ML-r2SCAN+rVV10 gives a NdGaO3(100) (Pnma)/C(110) (Fd-3m) junction (remark: this method failed a lab check) a W_sep of 2.1 J m-2.
ML-r2SCAN meta-GGA gives monoclinic SnMn2Ag2S6 (C2/m, No. 12) (remark: without LO-TO splitting) an ω_max(Γ) of 326 1/cm.
ML-r2SCAN+U gives La3S3(PS4)2 (R-3c) a conduction-band effective mass of 11 mₑ.
ML-r2SCAN+U+rVV10 gives monoclinic SnMnNa2O4 (P2/c, No. 13) a ΔE_f of -2.0 eV/atom.
ML-r2SCAN meta-GGA predicts that a neutral O monovacancy in orthorhombic ZrSr2O4 (Pbam, No. 55) (under oxygen-rich conditions) has a formation energy E_f of 6.9 eV.
ML-r2SCAN+rVV10 with HSE06 band edges predicts that Na2HgO2(001) (I4/mmm) covered by YN(100) (Fm-3m), fit 2 has a VBO (YN − Na2HgO2) of 1.9 eV.
ML-r2SCAN meta-GGA predicts that monoclinic Y3RhS6(10-2) surface (P21/m, No. 11) (from the bulk band edges) has an ionization energy of 5.8 eV.
ML-r2SCAN+rVV10 with HSE06 band edges predicts that the KBr(001)–Bi(0001) interface has a φ_Bn of 2.8 eV.
ML-r2SCAN+rVV10 gives Fm-3m MgO(100) on Fm-3m CaSe(100) (remark: this method failed a lab check) a W_sep of 0.4 J m-2.
ML-HSE06 hybrid DFT gives orthorhombic ordered Ge0.5Si0.5AlAs2 (Pmn21, No. 31) a predicted band gap of 1.3 eV.
ML-r2SCAN meta-GGA gives monoclinic Pt16Pd4Fe2Ga13Ta5(010) surface (Cm, No. 8) a WF of 4.7 eV.
ML-r2SCAN+rVV10 gives orthorhombic TlHgBe2(001) surface (Cmcm, No. 63) a surface energy σ of 0.6 J m-2.
ML-r2SCAN+rVV10 with HSE06 band edges gives SrAu2O4(101) (I41/a) covered by V2MoO8(010) (Cmm2) a VBO (V2MoO8 − SrAu2O4) of -0.6 eV.
ML-r2SCAN+rVV10 gives non-crystalline In38Al33Te29 (remark: a learned potential made the glass) a density (d) of 5.2 g/cm³.
ML-r2SCAN+rVV10 gives a MoTe2(0001) (P63/mmc)/YB4(110) (P4/mbm) junction (remark: this method failed a lab check) a W_sep of 1.0 J m-2.
ML-r2SCAN+rVV10 predicts that non-crystalline 56.2SiO2·39.6HfO2·4.2Al2O3 (remark: a learned potential made the glass) has an E_form of -3.2 eV/atom.